Machine-learning estimates, not calculations

When Pm-3m PdCu3(100) on Pnma ThSe2(101) is calculated with estimated r²SCAN+rVV10 (remark: this method failed a lab check: work of separation), the work of separation W<sub>sep</sub> is 1.61 J m-2.
When NiAl(111) (Pm-3m)/HfO<sub>2</sub>(100) (Pca2<sub>1</sub>) is calculated with estimated r²SCAN+rVV10 (remark: this method failed a lab check: work of separation), the work of separation W<sub>sep</sub> is 1.55 J m-2.
We ran estimated r²SCAN+rVV10 on Pm-3m NiAl(110) on Cmcm YSi(111) and found that its work of separation W<sub>sep</sub> is 2.3 J m-2.
We ran estimated r²SCAN+rVV10 on PtSn<sub>2</sub>(111) (Fm-3m)/SrMoO<sub>4</sub>(001) (I4<sub>1</sub>/a) (remark: this method failed a lab check: work of separation) and found that its work of separation W<sub>sep</sub> is 0.4 J m-2.
We ran estimated r²SCAN+rVV10 on La(111) (Fm-3m)/InGaSb<sub>2</sub>(112) (P-4m2) [zincblende (110)] (remark: this method failed a lab check: work of separation) and found that its work of separation W<sub>sep</sub> is 2.06 J m-2.
When HoRh(100) (Pm-3m)/Sr(10-11) (P6<sub>3</sub>/mmc) is calculated with estimated r²SCAN+rVV10, the work of separation W<sub>sep</sub> is 2.28 J m-2.
When V<sub>3</sub>Sn(100) (Pm-3n)/AgTaF<sub>6</sub>(001) (P4<sub>2</sub>/mcm) is calculated with estimated r²SCAN+rVV10 (remark: this method failed a lab check: work of separation), the work of separation W<sub>sep</sub> is 1.76 J m-2.
We ran estimated r²SCAN+rVV10 on CoSi<sub>2</sub>(111) (Fm-3m)/MgAg(110) (Pm-3m) and found that its work of separation W<sub>sep</sub> is 2.26 J m-2.
We ran estimated r²SCAN+rVV10 on W(111) [Pm3̄n] grown on Cs₂PtCl₆(111) [Fm3̄m] (remark: this method failed a lab check: work of separation) and found that its work of separation W<sub>sep</sub> is 1.65 J m-2.
When TaC(100) (Fm-3m)/Ba<sub>3</sub>SiO<sub>5</sub>(001) (I4/mcm) is calculated with estimated r²SCAN+rVV10 (remark: this method failed a lab check: work of separation), the work of separation W<sub>sep</sub> is 1.25 J m-2.
We ran estimated r²SCAN+rVV10 on Fm-3m Pd(100) on I-42m Cu2CdGeTe4(001) (remark: this method failed a lab check: work of separation) and found that its work of separation W<sub>sep</sub> is 2.32 J m-2.
When LaPt<sub>2</sub>(111) (Fd-3m)/Ru(0001) (P6<sub>3</sub>/mmc) is calculated with estimated r²SCAN+rVV10, the work of separation W<sub>sep</sub> is 3.59 J m-2.
We ran estimated r²SCAN+rVV10 on Nb<sub>3</sub>Au(110) (Pm-3n)/GaSb(110) (F-43m) (remark: this method failed a lab check: work of separation) and found that its work of separation W<sub>sep</sub> is 2.71 J m-2.
We ran estimated r²SCAN+rVV10 on SiO<sub>2</sub>(100) (P4<sub>1</sub>2<sub>1</sub>2)/LuN(100) (Fm-3m) and found that its work of separation W<sub>sep</sub> is 2.28 J m-2.
When Ru(0001) (P6<sub>3</sub>/mmc)/Nb<sub>3</sub>Te(111) (Pm-3n) is calculated with estimated r²SCAN+rVV10, the work of separation W<sub>sep</sub> is 4.55 J m-2.
We ran estimated r²SCAN+rVV10 on Pt<sub>3</sub>Ge(112) (I4/mcm)/VIr<sub>3</sub>(110) (Pm-3m) and found that its work of separation W<sub>sep</sub> is 4.44 J m-2.
We ran estimated r²SCAN+rVV10 on Ti(0001) (P6<sub>3</sub>/mmc)/Ag<sub>2</sub>SO<sub>4</sub>(001) (Fddd) (remark: this method failed a lab check: work of separation) and found that its work of separation W<sub>sep</sub> is 2.98 J m-2.
We ran estimated r²SCAN+rVV10 on Cu<sub>3</sub>VSe<sub>4</sub>(110) (P-43m)/GaSb(110) (F-43m) and found that its work of separation W<sub>sep</sub> is 0.63 J m-2.
We ran estimated r²SCAN+rVV10 on CaGeN<sub>2</sub>(001) (I-42d)/AgCl(100) (Fm-3m) and found that its work of separation W<sub>sep</sub> is 1.09 J m-2.
When Co<sub>2</sub>MnSi(110) (Fm-3m)/LiBr(100) (Fm-3m) is calculated with estimated r²SCAN+rVV10 (remark: this method failed a lab check: work of separation), the work of separation W<sub>sep</sub> is 0.4 J m-2.
When PtS(112) (P4<sub>2</sub>/mmc)/BaCl<sub>2</sub>(001) (Pnma) is calculated with estimated r²SCAN+rVV10, the work of separation W<sub>sep</sub> is 0.98 J m-2.
When Mg<sub>4</sub>Nb<sub>2</sub>O<sub>9</sub>(0001) (P-3c1)/SrCaSi(100) (Pnma) is calculated with estimated r²SCAN+rVV10, the work of separation W<sub>sep</sub> is 1.68 J m-2.
When ScB<sub>2</sub>(11-20) (P6/mmm)/HoHg(110) (Pm-3m) is calculated with estimated r²SCAN+rVV10, the work of separation W<sub>sep</sub> is 3.19 J m-2.
When HfMo<sub>2</sub>(111) (Fd-3m)/La<sub>4</sub>Ti<sub>3</sub>O<sub>12</sub>(01-12) (R-3) is calculated with estimated r²SCAN+rVV10 (remark: this method failed a lab check: work of separation), the work of separation W<sub>sep</sub> is 2.61 J m-2.